Estimates, from a fitted model

Columns: ML-estimated tensile modulus [GPa]; ML-estimated bulk modulus [gigapascals]; ML-estimated Debye temperature θ_D [kelvin]; ML-estimated formation enthalpy [eV/atom]
Pd3Ru5: 320 255 438 0.04
Sn1.5Hf1.5Ir2: 200 183 274 -0.87
BaZn₂F₆: 76 67 334 -3.17
MnCo5: 210 159 449 -0.05
Nb₀.₆₅Ti₀.₀₃₃Ta₀.₀₇₇V₀.₂₄Ge: 250 168 426 -0.45
V₂.₅Mo₀.₅Si: 290 200 570 -0.50
Ba0.92Ni4Sb5.71Sn6.29: 110 85 266 -0.32
Dy3Nb0.8Ta0.2O7: 200 142 431 -3.65